Machine-learning estimates, not calculations

* hexagonal TiB2(10-12)/cubic ZnGa2O4(100): ML-r2SCAN+rVV10 (remark: this method failed a lab check: work of separation) work of separation 3.82 J/m²
* cubic LaRh2(111)/hexagonal BaNiO3(10-10): ML-r2SCAN+rVV10 (remark: this method failed a lab check: work of separation) work of separation 2.72 J/m²
* pyrochlore Bi2Ru2O7(100)/cubic NbC(100): ML-r2SCAN+rVV10 work of separation 1.92 J/m²
* orthorhombic TiSi(001)/Pu2C3-type Y2C3(110): ML-r2SCAN+rVV10 work of separation 2.66 J/m²
* CuZn(110) coating on W-terminated W2B(001): ML-r2SCAN+rVV10 (remark: this method has passed no lab check, and failed one on pairs that react) work of separation 3.99 J/m²
* cubic ScAl3(111)/hexagonal Ta2AlC(0001): ML-r2SCAN+rVV10 work of separation 4.04 J/m²
* WC-type ZrTe(10-11)/α-Ga(111): ML-r2SCAN+rVV10 work of separation 2.02 J/m²
* tetragonal V8N(110)/CrB-type NiB(110): ML-r2SCAN+rVV10 work of separation 6.09 J/m²